ML-DFT (r2SCAN) gives N4ScZr3 [#221] an electron-phonon resistivity at 300 K of 13 uOhm cm.
ML-DFT (r2SCAN) predicts that Co8Pt [I4/mmm] has an electron-phonon resistivity at 300 K of 4.1 uOhm cm.
ML-DFT (r2SCAN) predicts that AgCs2Cu3Te4 [#63] has an electron-phonon resistivity at 300 K of 66 uOhm cm.
ML-DFT (r2SCAN) gives Ir3Se8 [#148] an electron-phonon resistivity at 300 K of 167 uOhm cm.